Ba2WO5 [P21]
functional: ML-r2SCAN shifted to the HSE06 gap
double refraction at long wavelengths: 0.053

K2Ag2ZrS4 [#144]
functional: ML-DFT-r2SCAN
F_vib including zero-point energy at 100 K: 21.8 meV per atom

Ag5NiRu6 [#71]
functional: ML-DFT-r2SCAN
spin polarization P at the Fermi energy: -5 %

Zn5TeS6 [C2/c]
functional: ML-DFT-HSE06
below-gap reflectance: 0.185

CsCuZrF7 [#63]
functional: ML-r2SCAN+U
maximum sphere-projected spin moment: 0.80 μ_B

Mn5Co20Ir9Au6 [#127]
functional: ML-DFT-r2SCAN
current spin polarization: 46 %

N2Pd3Ir4 [C2/m]
functional: ML-DFT-r2SCAN
energy width ΔE of the hyperbolic window: 0.000 eV

RbInSe3 [#2], T/K = 300
functional: ML-r2SCAN+rVV10
heat-capacity-weighted anharmonic linewidth-to-frequency ratio in percent: 5.06

Sc2AgZn6 [#12]
functional: ML-DFT-r2SCAN
stiffness coefficient c13: 64 GPa

RuPtP6 [#12]
functional: ML-DFT-r2SCAN
Young's modulus: 269 GPa

Th12GaAgPt10 [#216]
functional: ML-DFT-r2SCAN
lowest plasmon frequency: 12.8 eV

MnO(WO4) [#4]
functional: ML-r2SCAN+U shifted to the HSE06 gap
n_∞: 2.56

ZrNb5C4 [#12]
functional: ML-DFT-r2SCAN
smallest principal plasma frequency: 2.27 eV

CsRu2P2 [#38]
functional: ML-DFT-r2SCAN
magnetic moment: 0.000 Bohr magnetons per atom

CaLaMnTaO6 [P21], at 300 K
functional: ML-r2SCAN+U
κ_L at 100 nm grain size: 2.23 W m-1 K-1

rhombohedral rubidium iodate (11-20) on cubic ceria (110), fit 2
functional: ML-r2SCAN+rVV10
interface dipole Δ: 0.58 eV